Task: estimate the ML-r2SCAN+U and HSE06 result for Mn4SnH2Si4Ni2O18 (space group #2).
Answer: total IR intensity 22718 km/mol

Task: estimate the ML-r2SCAN+rVV10 and r2SCAN result for KNaCdSnS4 (space group I-4).
Answer: total IR intensity 1948 km/mol

Q: What does ML-r2SCAN+rVV10 and r2SCAN give for Na2LiSb (space group Cmcm)?
A: The total IR intensity is 770 km/mol.

Task: estimate the ML-r2SCAN and HSE06 result for Bi3Gd5O12 (space group #75).
Answer: total IR intensity 18342 km/mol

Task: estimate the ML-r2SCAN+rVV10 and r2SCAN result for Sr2Ca2Bi2Se (space group #139).
Answer: total IR intensity 1870 km/mol

Q: What does ML-r2SCAN+U and HSE06 give for YNiF5 (space group C2/c)?
A: The total IR intensity is 2107 km/mol.

Task: estimate the ML-DFT (r2SCAN) result for Ba3Ga2O5F2 (space group #2).
Answer: total IR intensity 6025 km/mol

Task: estimate the ML-DFT (r2SCAN) result for HfTl2GeB4O11 (space group #15).
Answer: total IR intensity 18031 km/mol